| Crystal | Theory | Interfacial energy [J/m²] |
|---|---|---|
| ScRu on GaP(001) | ML-r²SCAN | -0.58 |
| TaSi2/ZnO (10-10) | ML-r²SCAN | 1.26 |
| V2C on H-terminated diamond(110) | ML-r²SCAN | 2.33 |
| WC/SiGe (110) | ML-r²SCAN | 2.44 |
| TaS2/Cd2SeTe (001) | ML-r²SCAN | 0.31 |
| La2Sb/Cd2SeTe (110) | ML-r²SCAN | -1.82 |
| VGe2/ZnS (110) | ML-r²SCAN | 1.08 |
| Yb3Si5/ZnS (110) | ML-r²SCAN | -0.48 |
| TaSi2/β-Ga2O3 (100) | ML-r²SCAN | 1.13 |
| Zr2Ga/β-Ga2O3 (001) | ML-r²SCAN | -2.35 |
| TiCu2Al/GaN (10-10) | ML-r²SCAN | 0.76 |
| La2Ni3/InAlP2 (001) | ML-r²SCAN | -1.98 |